# ML estimates for known or invented materials

- ML germanium monosulfide on a zirconium silicon sulfide electrode: ML-r2SCAN+rVV10 with HSE06 band edges (remark: this method failed a lab check) Schottky barrier to the conduction band 1.60 eV
- monoclinic Pt2Bi2ZnLa2CaO12 (space group P21/c, no. 14): ML-GW (G0W0 from r2SCAN) predicted energy band gap 2.83 eV
- SrPd2 (110) contact on yttrium scandate (001): ML-r2SCAN+rVV10 with HSE06 band edges (remark: this method failed a lab check) Schottky barrier to the conduction band 3.23 eV
- orthorhombic AgC4PS4F2 (space group Pbcm, no. 57): ML-r²SCAN me* 3.2 m₀
- glassy Se-As-Al-Ge (25 at.% As, 13 at.% Al and 10 at.% Ge, balance Se): an ML model of a learned potential density ρ 4.16 g/cm^3
- tetragonal In5AuGa4 (space group P4/mmm, no. 123): ML-r²SCAN E_form 0.06 eV atom⁻¹
- amorphous Ge18Zn19Si8Te55: ML-r2SCAN with HSE06's shift (remark: a learned potential made the glass; this method failed a lab check) predicted optical band gap Eg from the Tauc plot 0.84 eV
- Cu (space group Fm-3m), dilute Mn solute: ML-r²SCAN solution energy E_sol (elemental solute reference) 0.16 eV
- glassy Si0.524N0.476:H (37 at.% H, 1.929 g/cm3): ML-r²SCAN (remark: a learned potential made the glass) static dielectric constant ε0 5.34
- orthorhombic Mo2WS8 (space group I212121, no. 24): ML-PBEsol+U total (electronic + ionic) dielectric constant 8.7
- film of amorphous Al0.7Ca0.3O1.35 on InAlAs2: ML-r2SCAN with hybrid band edges (remark: a learned potential made the glass; this method failed a lab check) conduction-band edge of Al0.7Ca0.3O1.35 above that of InAlAs2 1.92 eV
- Zn2SnAs4 (space group Pnma): ML-r2SCAN+rVV10 hole effective mass mh* 0.40 m₀